Neural-network predictions for materials that may not exist (not simulated directly)

ML-r²SCAN, of the electrons alone, at long wavelengths predicts that La<sub>2</sub>Sc<sub>6</sub>Ge<sub>3</sub>Se<sub>6</sub>O<sub>12</sub> (Pnma) has a refraction index of 2.4. ML-r²SCAN gives Be<sub>3</sub>CdSe<sub>4</sub> (P-43m) a refraction index of 2.4. ML-HSE gives Lu<sub>2</sub>CuGa<sub>4</sub>O<sub>10</sub> (P2<sub>1</sub>/c) a refraction index of 1.9. ML-r²SCAN gives LaPtSbO<sub>6</sub> (P312) a refraction index of 2.1. ML-HSE predicts that SrB<sub>2</sub>O<sub>4</sub> (R-3c) has a refraction index of 1.57. ML-HSE gives ZnGeTeO<sub>6</sub> (P312) a refraction index of 1.9. ML-HSE predicts that RbHS<sub>2</sub>O<sub>7</sub> (P-1) has a refraction index of 1.48. ML-r²SCANh, of the electrons alone, at long wavelengths predicts that ordered Mg<sub>0.5</sub>Zn<sub>0.5</sub>ThO<sub>3</sub> (R3) has a refraction index of 2.0. ML-r²SCAN gives LiPa<sub>3</sub>O<sub>8</sub> (C2/m) a refraction index of 2.2. ML-PBE0, of the electrons alone, at long wavelengths predicts that CaBi<sub>2</sub>O<sub>4</sub> (Cmcm) has a refraction index of 2.4. ML-r²SCAN gives Ba<sub>8</sub>PtSi<sub>2</sub>O<sub>14</sub> (C2) a refraction index of 2.0. ML-r²SCAN and r²SCAN+rVV10 gives Ruddlesden–Popper Cs<sub>3</sub>Cd<sub>2</sub>Cl<sub>7</sub> a refraction index of 1.7. ML-r²SCAN and r²SCAN+rVV10 predicts that Cs4MgBr6 (R-3c) has a refraction index of 1.7. ML-r²SCAN+U and HSE06 predicts that MgMnO(PO<sub>4</sub>) (C2/c) has a refraction index of 1.8. ML-HSE predicts that BiI3 (R-3) has a refraction index of 2.5. ML-HSE predicts that Ca<sub>2</sub>ZnP<sub>2</sub> (Cmc2<sub>1</sub>) has a refraction index of 2.8. ML-HSE predicts that GaP<sub>3</sub>N<sub>6</sub> (P2<sub>1</sub>2<sub>1</sub>2<sub>1</sub>) has a refraction index of 2.0. ML-r²SCAN gives CaGa<sub>2</sub>Ge<sub>2</sub>O<sub>8</sub> (P-1) a refraction index of 1.7. ML-r²SCAN and r²SCAN+rVV10 gives KGe<sub>2</sub>Br<sub>5</sub> (C2) a refraction index of 2.2. ML-r²SCAN and HSE06 predicts that La2CuB4O10 (No. 14) has a refraction index of 1.9. ML-r²SCAN+U and HSE06 predicts that MgMnWO<sub>6</sub> (P312) has a refraction index of 2.3. ML-HSE gives MgMn<sub>3</sub>Zn<sub>8</sub>O<sub>12</sub> (Cm) a refraction index of 1.9. ML-HSE predicts that Zn2SbO(PO4)2 (I4cm) has a refraction index of 1.7. ML-HSE06, on the structure from r²SCAN+U, of the electrons alone, at long wavelengths predicts that Sc<sub>4</sub>NbV<sub>7</sub>Co<sub>4</sub>O<sub>32</sub> (Fm-3m) has a refraction index of 2.2. ML-HSE06, on the structure from r²SCAN, of the electrons alone, at long wavelengths gives Nd<sub>6</sub>Y<sub>2</sub>Al<sub>2</sub>O<sub>15</sub> (C2/c) a refraction index of 2.0. ML-HSE predicts that CaZrNi<sub>2</sub>N<sub>4</sub>O<sub>15</sub> (I-42m) has a refraction index of 1.7. ML-HSE gives CoVO<sub>4</sub> (Pnma) a refraction index of 2.3. ML-HSE predicts that ScAgSnS<sub>4</sub> (Imma) has a refraction index of 2.6. ML-HSE predicts that CaHfSi<sub>2</sub>O<sub>7</sub> (Cc) has a refraction index of 1.7. ML-r²SCANh, of the electrons alone, at long wavelengths predicts that Ga2Ge2SeS (P3m1) has a refraction index of 2.9. ML-HSE gives La<sub>7</sub>Nb<sub>3</sub>O<sub>18</sub> (P-1) a refraction index of 2.1. ML-HSE predicts that Ba<sub>2</sub>CdAsP (Pmmn) has a refraction index of 3.0.